At the ML-r2SCAN with HSE06 band edges level, a Mo3Os contact to AlN (10-10) (remark: this method failed a lab check) shows a Schottky barrier Φn of 2.76 eV.
According to ML-r2SCAN with HSE06 band edges, YIr on ZnTe(110) (remark: this method failed a lab check) has a Schottky barrier Φn of 0.75 eV.
According to ML-r2SCAN with HSE06 band edges, a HfRh contact to O-terminated diamond (100) (remark: this method failed a lab check) has a Schottky barrier Φn of 3.21 eV.
At the ML-r2SCAN with HSE06 band edges level, an YPt3 contact to ZnTe (001) (remark: this method failed a lab check) shows a Schottky barrier Φn of 1.08 eV.
According to ML-r2SCAN with HSE06 band edges, a MoNi4 contact to Ga2AsSb (001) (remark: this method failed a lab check) has a Schottky barrier Φn of 0.17 eV.
According to ML-r2SCAN with HSE06 band edges, a Ni2In contact to 3C-SiC (100) (remark: this method failed a lab check) has a Schottky barrier Φn of 0.70 eV.
At the ML-r2SCAN with HSE06 band edges level, a Ti3Pd5 contact to AlN (0001) (remark: this method failed a lab check) shows a Schottky barrier Φn of 2.85 eV.
At the ML-r2SCAN with HSE06 band edges level, a Ni2Si contact to AlGaN2 (10-10) (remark: this method failed a lab check) shows a Schottky barrier Φn of 1.79 eV.
At the ML-r2SCAN with HSE06 band edges level, a VP4 contact to SiGe (110) (remark: this method failed a lab check) shows a Schottky barrier Φn of 0.55 eV.
At the ML-r2SCAN with HSE06 band edges level, an Ag3Sb contact to AlN (000-1) (remark: this method failed a lab check) shows a Schottky barrier Φn of 3.91 eV.
At the ML-r2SCAN with HSE06 band edges level, a Ti5Sn3 contact to AlN (000-1) (remark: this method failed a lab check) shows a Schottky barrier Φn of 2.45 eV.
At the ML-r2SCAN with HSE06 band edges level, an YGa2 contact to c-BN (110) (remark: this method failed a lab check) shows a Schottky barrier Φn of 2.51 eV.
At the ML-r2SCAN with HSE06 band edges level, a Hf4CuSi4 contact to 4H-SiC (0001) (remark: this method failed a lab check) shows a Schottky barrier Φn of 1.01 eV.
At the ML-r2SCAN with HSE06 band edges level, a Hf5Ga3 contact to AlGaN2 (0001) (remark: this method failed a lab check) shows a Schottky barrier Φn of 0.74 eV.
At the ML-r2SCAN with HSE06 band edges level, an YTe contact to AlP (001) (remark: this method failed a lab check) shows a Schottky barrier Φn of 0.49 eV.
At the ML-r2SCAN with HSE06 band edges level, an YIr2 contact to GaN (0001) (remark: this method failed a lab check) shows a Schottky barrier Φn of 1.16 eV.
At the ML-r2SCAN with HSE06 band edges level, a TaSi2 contact to ZnO (0001) (remark: this method failed a lab check) shows a Schottky barrier Φn of -0.73 eV.
According to ML-r2SCAN with HSE06 band edges, ZrNi2Ga on 6H-SiC(000-1) (remark: this method failed a lab check) has a Schottky barrier Φn of 1.11 eV.
At the ML-r2SCAN with HSE06 band edges level, a NbO contact to diamond (100) (remark: this method failed a lab check) shows a Schottky barrier Φn of 4.08 eV.
At the ML-r2SCAN with HSE06 band edges level, a La5Si3 contact to GaN (0001) (remark: this method failed a lab check) shows a Schottky barrier Φn of 0.42 eV.
At the ML-r2SCAN with HSE06 band edges level, NbCrN on N-terminated diamond(110) (remark: this method failed a lab check) shows a Schottky barrier Φn of 2.61 eV.
At the ML-r2SCAN with HSE06 band edges level, an IrO2 contact to Cd2SeTe (001) (remark: this method failed a lab check) shows a Schottky barrier Φn of 0.37 eV.
At the ML-r2SCAN with HSE06 band edges level, ScRh on c-BN(110) (remark: this method failed a lab check) shows a Schottky barrier Φn of 2.90 eV.
According to ML-r2SCAN with HSE06 band edges, a FeGe contact to 3C-SiC (110) (remark: this method failed a lab check) has a Schottky barrier Φn of 0.48 eV.
At the ML-r2SCAN with HSE06 band edges level, an AuGa contact to F-terminated diamond (111) (remark: this method failed a lab check) shows a Schottky barrier Φn of 0.81 eV.
At the ML-r2SCAN with HSE06 band edges level, a K contact to 3C-SiC (100) (remark: this method failed a lab check) shows a Schottky barrier Φn of 0.77 eV.
At the ML-r2SCAN with HSE06 band edges level, a Rh2Sn contact to 6H-SiC (0001) (remark: this method failed a lab check) shows a Schottky barrier Φn of 1.19 eV.
At the ML-r2SCAN with HSE06 band edges level, a Hf3Si2 contact to AlN (000-1) (remark: this method failed a lab check) shows a Schottky barrier Φn of 2.38 eV.
At the ML-r2SCAN with HSE06 band edges level, VN on Ge(111) (remark: this method failed a lab check) shows a Schottky barrier Φn of 0.72 eV.
According to ML-r2SCAN with HSE06 band edges, a SrVO3 contact to AlP (001) (remark: this method failed a lab check) has a Schottky barrier Φn of 1.30 eV.
At the ML-r2SCAN with HSE06 band edges level, a Nb3Au2 contact to AlGaAs2 (001) (remark: this method failed a lab check) shows a Schottky barrier Φn of 0.89 eV.
According to ML-r2SCAN with HSE06 band edges, a HfRh3 contact to Ga2AsP (110) (remark: this method failed a lab check) has a Schottky barrier Φn of 1.01 eV.